Surrogate-model predictions

P-6m2 InSe(0001) on P-3m1 Mg3Sb2(0001)
functional: ML-r2SCAN+rVV10
work of separation: 0.37 J m⁻²

Pm-3m NbRh3(100) on P6/mmm LaGa2(0001)
functional: ML-r2SCAN+rVV10
work of separation: 3.86 J m⁻²

Pnnm copper diselenide (001) on a P-3m1 Li2CeP2(10-11) substrate
functional: ML-r2SCAN+rVV10
remark: this method failed a lab check: work of separation
work of separation: 1.17 J m⁻²

Pm-3m NbO(100) on C2/m Y2Si2O7(110)
functional: ML-r2SCAN+rVV10
remark: this method failed a lab check: work of separation
work of separation: 1.51 J m⁻²

Cmcm yttrium monosilicide (111) on an I4_1/amd tin(100) substrate
functional: ML-r2SCAN+rVV10
work of separation: 1.5 J m⁻²

Pnnm Pd2B(110) on an I4/m Hf5Te4(110) substrate
functional: ML-r2SCAN+rVV10
work of separation: 1.65 J m⁻²

R-3 CrI3(0001) on P42/mmc PtS(100)
functional: ML-r2SCAN+rVV10
work of separation: 0.67 J m⁻²

Fm-3m ZrC(100) on Immm Na2PtO2(001)
functional: ML-r2SCAN+rVV10
remark: this method failed a lab check: work of separation
work of separation: 0.64 J m⁻²

I4/mcm pentatantalum trisilicide (110) on a P2_1/m Nb2Se3(10-1) substrate
functional: ML-r2SCAN+rVV10
work of separation: 1.98 J m⁻²

P6_3/mmc Pm(0001) on a Fd-3m silicon(100) substrate
functional: ML-r2SCAN+rVV10
remark: this method failed a lab check: work of separation
work of separation: 2.82 J m⁻²

R-3m SrSn2As2(0001) on Pnma TiSi(001)
functional: ML-r2SCAN+rVV10
work of separation: 1.09 J m⁻²

Pnma Pt2Ge3(100) on a Pmn2_1 copper zinc silicon sulfide (010) substrate
functional: ML-r2SCAN+rVV10
remark: this method failed a lab check: work of separation
work of separation: 1.16 J m⁻²